Machine-learning estimates, not calculations

tetragonal CdGeAs₂(110)/cubic UO₃(110) interface
functional: ML-predicted r2SCAN+rVV10
work of separation: 1.04 J/m²

CaWO₄(112)–Hf(0001) interface
functional: ML-predicted r2SCAN+rVV10
remark: this method failed a lab check: a work of adhesion's change between two substrates
work of separation: 1.96 J/m²

cubic VIr₃(110)/cubic ScRh₃(110) interface
functional: ML-predicted r2SCAN+rVV10
work of separation: 6.45 J/m²

rutile-type SiO₂(100)–Li(110) interface
functional: ML-predicted r2SCAN+rVV10
remark: this method failed a lab check: a work of adhesion's change between two substrates
work of separation: 1.06 J/m²

P63mc AlN(10-10) on P63/mmc BaNiO3(10-10)
functional: ML-predicted r2SCAN+rVV10
work of separation: 0.87 J/m²

cubic PrH₂(111)/tetragonal MgSb₂O₆(001) interface
functional: ML-predicted r2SCAN+rVV10
remark: this method failed a lab check: work of separation
work of separation: 3.79 J/m²

W₂C(111)–Os(0001) interface
functional: ML-predicted r2SCAN+rVV10
remark: this method has passed no lab check, and failed one on pairs that react
work of separation: 4.4 J/m²

I4/m Nb5Se4(100) on I41md NbP(101)
functional: ML-predicted r2SCAN+rVV10
work of separation: 1.86 J/m²